Estimates for ideal, clean interfaces

Q: What does surrogate r²SCAN+rVV10 give for a CoSi(110)/WSi₂(101) junction?
A: The work of separation is 3.43 J/m².

Q: What does surrogate r²SCAN+rVV10 give for a TiB₂(0001)/body-centered cubic W(110) junction?
A: The work of separation is 6.38 J/m².

Task: estimate the surrogate r²SCAN+rVV10 result for an AlP(100)/GaP(100) junction.
Answer: work of separation 2.37 J/m²

Q: What does surrogate r²SCAN+rVV10 give for a Li(100)/TiSi₂(001) (Fddd) junction?
A: The work of separation is 1.58 J/m².

Q: What does surrogate r²SCAN+rVV10 give for P6/mmm TaB2(0001) on R-3m RbHoO2(10-11) (remark: this method failed a lab check: work of separation)?
A: The work of separation is 0.86 J/m².

Q: What does surrogate r²SCAN+rVV10 give for a Li(100)/SrSe(100) junction (remark: this method failed a lab check: work of separation)?
A: The work of separation is 0.5 J/m².

Q: What does surrogate r²SCAN+rVV10 give for a V(100)/ZrMo₂(110) junction?
A: The work of separation is 4.88 J/m².

Q: What does surrogate r²SCAN+rVV10 give for a WC(101̄0)/hexagonal La(0001) junction?
A: The work of separation is 3.7 J/m².

Task: estimate the surrogate r²SCAN+rVV10 result for Im-3m Ta(110) on C2/m NbSb2(10-1).
Answer: work of separation 2.64 J/m²

Task: estimate the surrogate r²SCAN+rVV10 result for a Ni₃B(011)/Er(0001) junction.
Answer: work of separation 4.3 J/m²

Task: estimate the surrogate r²SCAN+rVV10 result for R-3m PtCoO2(0001) on Pnma Nb2C(100).
Answer: work of separation 5.38 J/m²

Q: What does surrogate r²SCAN+rVV10 give for a Pt₃Si(110)/AlP(110) junction (remark: this method failed a lab check: work of separation)?
A: The work of separation is 2.18 J/m².